| compound | symmetry | theory | result |
|---|---|---|---|
| Be2Si3O8(201) slab | #14 | ML-r2SCAN | E_vac − E_VBM 7.58 eV |
| Ca2MgPd3Al4 | P-4m2 | ML-r2SCAN | formation enthalpy -0.61 eV per atom |
| tellurium in titanium at 600 K | - | ML-r2SCAN | grain boundary segregation free energy -0.45 eV |
| HfVI6 | P-31m | ML-HSE06 | predicted electronic band gap 2.46 eV |
| ordered K0.25Na0.75TaO3 | #161 | ML-r2SCAN | electronic part of the relative permittivity at the r²SCAN level 4.65 |
| amorphous As30Sb16Ge17Ga21S16 | - | an ML model of a learned potential | density 4.80 g/cc |
| In2RuY | #63 | ML-r2SCAN | modulus of rigidity (G) 31.6 GPa |
| TaCa3N3 | #63 | ML-HSE06 | high-frequency dielectric constant ε∞ 7.54 |